# Properties predicted by machine learning for possibly hypothetical materials (not first-principles results)

Crystal  Space group  Method  Minimum plasma energy ħω_p [eV]
Hf3MgN  Pm  ML-r2SCAN  1.98
As10Ga6N  P-31m  ML-r2SCAN  0.87
Ca5Ag2Pd  I4/mcm  ML-r2SCAN  2.93
ZrRuAl2  Pmmn  ML-r2SCAN  2.73
Cu3AuIn  C2/m  ML-r2SCAN  6.03
MgSiAl9  P63/mmc  ML-r2SCAN  7.44
Sc4Ag3Al  Pmm2  ML-r2SCAN  2.18
Nb2P  Pmmn  ML-r2SCAN  3.00
NiAgSb2  P-3m1  ML-r2SCAN  4.34
BaPtCuGe2  I-4m2  ML-r2SCAN  4.26
IrFe2AlC  C2/m  ML-r2SCAN  1.81
LaNiSn2  Cmcm  ML-r2SCAN  3.12
Hf2CuSi4Sn  P1  ML-r2SCAN  2.56
Cr6Ni6O17  Ama2  ML-r²SCAN+U  0.38
BaLaZr2Ag3Ru9  P4/mmm  ML-r2SCAN  1.53
Sr2Pt3AuZn4  P-4m2  ML-r2SCAN  3.57
Mn2Pd3Bi  R-3m  ML-r2SCAN  3.23
LaAgAl2  Cmcm  ML-r2SCAN  3.36
AlIn2Ga2Pd2Au5  P42/m  ML-r2SCAN  4.83
SmMn2Si2  I4/mmm  ML-r2SCAN  2.35
TiNbVSn  P4/nmm  ML-r2SCAN  1.76
MgFe2In7  I4/mmm  ML-r2SCAN  3.26
CaAg2N2  I4/mmm  ML-r2SCAN  2.22
Co8Cu4Ir12Pd3Au  C2/m  ML-r2SCAN  2.62